Estimates for ideal, clean interfaces

Within ML-predicted r²SCAN+rVV10, GaN(100) [F-43m] on a BP(100) [F-43m] substrate is found to have a separation work of 5.68 J/m².

Within ML-predicted r²SCAN+rVV10, Mo(110) deposited on fluorite-structured BaF2(110) (remark: this method failed a lab check: a work of adhesion's change between two substrates) is found to have an ideal work of separation (W_sep) of 0.53 J/m².

NbGa3(101) [I4/mmm] on a Ga4GeO8(001) [C2/m] substrate was studied in ML-predicted r²SCAN+rVV10 (remark: this method failed a lab check: work of separation), where its separation work equals 1.77 J/m².

Within ML-predicted r²SCAN+rVV10, Ba2ZnN2(001) [I4/mmm] on an AgBr(110) [Fm-3m] substrate is found to have a separation work of 0.84 J/m².